Calculated results with some random noise added

Formula, Symmetry, System, Theory, Remark, Result
wurtzite GaN, -, substitutional Mg on the Ga site in the first coordination shell of As at a site normally held by N, approximate HSE06, As_N–Mg_Ga can rearrange into a lower defect, transition level above valence band (0/-1) 1.37 eV
HfO2, Pca21, "S_O-V_O pair in charge state +2, polar orthorhombic", approximate r2SCAN, -, hopping barrier for long-range diffusion (along [0 0 1]) 2.07 eV